At the ML-DFT-r2SCAN level, RhTi4N2 (Cmcm) shows an interband imaginary permittivity ε″ at 3 eV of 14.9.
At the ML-r²SCAN+rVV10 level, Y6As3TeS2 (C2/m) shows an interband imaginary permittivity ε″ at 3 eV of 6.35.
At the ML-DFT-r2SCAN level, FMgAu2Fe2 (P-3m1) shows an interband imaginary permittivity ε″ at 3 eV of 10.2.
According to ML-DFT-r2SCAN, NbTi5Sc2N5 (I4/mmm) has an interband imaginary permittivity ε″ at 3 eV of 9.5.